Learned estimates of DFT results.

## ZnAlTi(PO4)3 [R3c, no. 161], T = 300 K
ML-r2SCAN+U results
v_median of heat-carrying phonons: 3.43 km s⁻¹